Calculated results with some random noise added

approximate DFT-HSE06 run on 2H-aluminum nitride, zinc-beryllium pair (Zn_Al–Be_Al) finished: binding energy Eb (positive means attraction) for n-type limit, EF = Ec = -0.36 eV